Machine-learning estimates, not calculations

1. alpha-quartz silicon dioxide (P3_221, #154), S–Hf complex (SO–HfSi): ML-hybrid DFT (HSE06) binding energy (positive if they attract) (between neutral defects) 0.08 eV